Estimated by a model fitted to DFT

crystal; theory; remark; work of separation W_sep [J/m²]
Os(0001) on HfO2(111) (baddeleyite structure); ML-r2SCAN+rVV10; this method failed a lab check: a work of adhesion's change between two substrates; 1.54
tugarinovite-structured MoO₂ (010) covered by Sr (001); ML-r2SCAN+rVV10; this method has passed no lab check, and failed one on pairs that react; 2.25
RbLuSe₂ (101̄1) covered by PbClF (001); ML-r2SCAN+rVV10; -; 0.22
SnO₂ (101) covered by Sb₂TeSe₂ (0001); ML-r2SCAN+rVV10; -; 0.43
molybdenum disilicide-structured WSi₂ (110) covered by In (101); ML-r2SCAN+rVV10; this method has passed no lab check, and failed one on pairs that react; 1.79
P4/mbm YB4(100) on Fm-3m HoAs(100); ML-r2SCAN+rVV10; -; 1.49
InGaP₂ (100) [zincblende (110)] covered by Nb (110); ML-r2SCAN+rVV10; this method failed a lab check: work of separation; 2.8
AlInAs₂ (100) [zincblende (110)] covered by Hf₂S (101̄0); ML-r2SCAN+rVV10; this method failed a lab check: work of separation; 1.36
Pm-3m ZrRu(100) on Fm-3m ScS(100); ML-r2SCAN+rVV10; -; 2.7
P63/mcm Ti5Si3(10-10) on Cmc21 K2S3(010); ML-r2SCAN+rVV10; this method failed a lab check: work of separation; 3.54
GeSe (100) covered by MgAu (100); ML-r2SCAN+rVV10; this method failed a lab check: work of separation; 1.02
Sr₂ZnN₂ (001) covered by Cs₂HgO₂ (110); ML-r2SCAN+rVV10; -; 0.56
TiS₂ (0001) covered by SrZnO₂ (001); ML-r2SCAN+rVV10; -; 0.61
Ti-terminated 211 MAX-structured Ti₂SC (0001) covered by Re (0001); ML-r2SCAN+rVV10; this method has passed no lab check, and failed one on pairs that react; 5.09
P63mc AlN(0001)B on Fm-3m SrSe(100); ML-r2SCAN+rVV10; -; 1.13
MgI₂ (0001) covered by SrZn₂P₂ (0001); ML-r2SCAN+rVV10; -; 0.32
MoC (112̄0) covered by V₃B₄ (001); ML-r2SCAN+rVV10; -; 5.45
Im-3m K(110) on Pnnm Zr2Se(100); ML-r2SCAN+rVV10; -; 0.7
AgAlO₂ (101̄0) covered by ScGe (010); ML-r2SCAN+rVV10; this method failed a lab check: work of separation; 1.62
TiB₂ (101̄2) covered by RuAl (110); ML-r2SCAN+rVV10; -; 4.29
VH₂ (110) covered by Ti₂C (100); ML-r2SCAN+rVV10; -; 3.77
Pm-3m CsPbCl3(100) on Fd-3m ZnCr2O4(100); ML-r2SCAN+rVV10; -; 1.23
Li₃P (0001) covered by BaNb₇O₉ (001); ML-r2SCAN+rVV10; this method failed a lab check: work of separation; 1.22
SrAs (101̄0) covered by NiO (100); ML-r2SCAN+rVV10; -; 0.99